Estimates for ideal, clean interfaces

According to surrogate r2SCAN+rVV10, P63/mcm Zr5Si3 (0001)/Pnma SnSe (100) (remark: this method failed a lab check: work of separation) has a W_sep of 2.1 J/m^2. According to surrogate r2SCAN+rVV10, Pnma Co2Si(100) on C2/c BiO2(111) (remark: this method failed a lab check: work of separation) has a W_sep of 4 J/m^2. According to surrogate r2SCAN+rVV10, P4/nmm BaHCl (101)/I4/mcm TlInTe2 (110) has a W_sep of 0.5 J/m^2. At the surrogate r2SCAN+rVV10 level, Os (0001) on a SrO-terminated SrTiO3 (001) substrate (remark: this method failed a lab check: a work of adhesion's change between two substrates) shows a W_sep of 0.8 J/m^2. At the surrogate r2SCAN+rVV10 level, Pm-3m YbHg (111)/Fddd RuAl2 (111) (remark: this method failed a lab check: work of separation) shows a W_sep of 2.1 J/m^2. At the surrogate r2SCAN+rVV10 level, C2/m CuAl (11-2)/Fm-3m SnTe (110) (remark: this method failed a lab check: work of separation) shows a W_sep of 1.1 J/m^2. At the surrogate r2SCAN+rVV10 level, I4/mmm Cs2HgO2 (110)/R-3m SmSI (0001) shows a W_sep of 0.3 J/m^2. According to surrogate r2SCAN+rVV10, RuAl(110) on SrO(110) (rock salt structure) (remark: this method failed a lab check: a work of adhesion's change between two substrates) has a W_sep of 1.5 J/m^2. According to surrogate r2SCAN+rVV10, P63/mmc AuSn(0001) on F-43m GaSb(111)A (remark: this method failed a lab check: work of separation) has a W_sep of 1.4 J/m^2. According to surrogate r2SCAN+rVV10, P41212 Ti5Si4 (001)/Fm-3m CaO (100) (remark: this method failed a lab check: work of separation) has a W_sep of 1.4 J/m^2. At the surrogate r2SCAN+rVV10 level, Im-3m W (111)/P63mc ZnS (0001)A (remark: this method failed a lab check: work of separation) shows a W_sep of 2.1 J/m^2. According to surrogate r2SCAN+rVV10, Ce (111) on a TaN-terminated Ta2N (−12−11) substrate (remark: this method has passed no lab check, and failed one on pairs that react) has a W_sep of 3.1 J/m^2. According to surrogate r2SCAN+rVV10, Fd-3m ZrMo2 (110)/P-6m2 MoP (10-10) has a W_sep of 4.2 J/m^2. At the surrogate r2SCAN+rVV10 level, P63/mcm Sc5Si3 (10-10)/Cc BiScO3 (010) (remark: this method failed a lab check: work of separation) shows a W_sep of 3.8 J/m^2. At the surrogate r2SCAN+rVV10 level, F-43m ZnSe(111)B on Fm-3m Na2S(111) shows a W_sep of 0.9 J/m^2. At the surrogate r2SCAN+rVV10 level, Fm-3m Cu (111)/Pm-3m ZrRu (110) shows a W_sep of 3.7 J/m^2.